Estimates for ideal, clean interfaces

film of P4/nmm TaMoN(001) on P6_3/mmc Ti2GaC(0001) by ML-estimated r2SCAN+rVV10 -> work of separation per unit area 3.33 J/m^2
P4/mbm Nb3Si2(100) on C2/m TaTe2(20-1) by ML-estimated r2SCAN+rVV10 -> work of separation per unit area 1.97 J/m^2
film of I4/mcm W5Si3(110) on Fm-3m Na2Se(110) by ML-estimated r2SCAN+rVV10 (remark: this method failed a lab check: work of separation) -> work of separation per unit area 1.06 J/m^2
film of I-42m V3S(110) on Pm-3n Nb3Sn(111) by ML-estimated r2SCAN+rVV10 -> work of separation per unit area 3.56 J/m^2
Pm-3m LaZn(111) on Pm-3m HoTl(100) by ML-estimated r2SCAN+rVV10 -> work of separation per unit area 2.32 J/m^2
Pnma Sr3SiO(100) on Cmcm Al2TiO5(010) by ML-estimated r2SCAN+rVV10 -> work of separation per unit area 1.15 J/m^2
rock salt-structured KBr(001) with a Ce(001) overlayer by ML-estimated r2SCAN+rVV10 (remark: this method failed a lab check: a work of adhesion's change between two substrates) -> interface separation energy 0.36 J/m^2
Ibam V6Si5(110) on I4/mmm Ba4As2O(110) by ML-estimated r2SCAN+rVV10 (remark: this method failed a lab check: work of separation) -> work of separation per unit area 1.22 J/m^2